All results below come from a machine-learned surrogate that estimates what the named method would give; none is a calculation or measurement. Some random noise has been added.

For a film of Fe(110) on BaO-terminated BaSnO3(001) with Cl at a dose of 8.8e14 cm^-2 at the interface (remark: this method failed a lab check: a work of adhesion's change between two substrates), we find the estimated r2SCAN+rVV10 relaxed adhesion energy (work per area to split the interface, minimized over which surface keeps the impurity) to be 0.46 J/m^2.
In this work, the relaxed separation work for YAlO3(100) covered first with S impurities at 5.3e14 cm⁻² and then with RuAl(110) (remark: not checked against measurements) at the estimated r²SCAN level is 0.34 J/m^2.
The estimated r²SCAN data give the relaxed adhesion energy (work per area to split the interface, minimized over which surface keeps the impurity) for the Cr(110)/NaF(001) junction incorporating 4.8e14 atoms/cm² of Mn (remark: not checked against measurements) as 0.7 J/m^2.
This section concerns an interface holding 13.1 atoms of H per square nanometre between Ta(110) and LiYF4(101) (remark: this method failed a lab check: a work of adhesion's change between two substrates), whose relaxed separation work (lower of the values for leaving the impurity on the film or on the substrate) in estimated r2SCAN+rVV10 is about 0.4 J/m^2.
The relaxed work of separation (impurity left on the energetically preferred surface) obtained with estimated r²SCAN for an overlayer of W(110) on Nb2O5(111) with 3/4 ML of C at the buried interface (remark: not checked against measurements) is about 0.24 J/m^2.
Estimated r2SCAN+rVV10 relaxed work of separation for WB(112) coated with Cr(110), with 5.2 S atoms per square nanometre at the boundary (remark: this method has passed no lab check, and failed one on pairs that react): 1.9 J/m^2.
The entry for an overlayer of W(110) on Pd2Si(0001) with O impurities at 2.8e14 cm⁻² at the buried interface (remark: this method has passed no lab check, and failed one on pairs that react) records the estimated r2SCAN+rVV10 relaxed work of separation (cost per unit area of detaching the film, with the impurity on the more favourable face) as 3.2 J/m^2.
In the case of bixbyite-type In2O3(110) covered first with 11.7 atoms of O per square nanometre and then with AgMg(110) (remark: not checked against measurements), the work of separation after relaxation from estimated r²SCAN is 0.4 J/m^2.
